Output of a DFT surrogate for materials that may not exist (not simulated directly):

| Formula | Functional | Remark | low-frequency dielectric constant |
|---|---|---|---|
| a-In0.68Al0.2Hf0.12O1.56 | ML-r2SCAN | a learned potential made the glass | 15 |
| a-Ge0.11N0.07Te0.5S0.32 | ML-r2SCAN | a learned potential made the glass | 21 |